SiInAsO6 (P212121) by ML-hybrid DFT (HSE06) → predicted energy gap 4.38 eV
VP4 on GaP(110) by ML-r2SCAN with HSE06 band edges (remark: this method failed a lab check) → Schottky barrier Φ$_{n}$ 1.19 eV